Estimates for ideal, clean interfaces

Within surrogate r2SCAN+rVV10, I4/m Nb21S8(110) on P3121 GeO2(10-10) (remark: this method failed a lab check: work of separation) is found to have a W_sep of 3.78 J m⁻².

Within surrogate r2SCAN+rVV10, TiGe2(111)/hexagonal La(0001) is found to have a W_sep of 2.49 J m⁻².

Within surrogate r2SCAN+rVV10, PdCoO2(01-12)/TaS3(10-2) is found to have a W_sep of 0.58 J m⁻².

W2C(010)/Ta5Si3(110) was studied in surrogate r2SCAN+rVV10, where its W_sep equals 6.18 J m⁻².

Within surrogate r2SCAN+rVV10, BaPdS2(110)/Na3OCl(110) is found to have a W_sep of 0.73 J m⁻².

Nb2C(011)/Pd4Se(100) was studied in surrogate r2SCAN+rVV10, where its W_sep equals 4.16 J m⁻².

Within surrogate r2SCAN+rVV10, HfSe2(0001)/Ba2PCl(10-14) is found to have a W_sep of 0.51 J m⁻².

Pm-3m CsCl(100) on I41/a BaWO4(001) was studied in surrogate r2SCAN+rVV10, where its W_sep equals 0.51 J m⁻².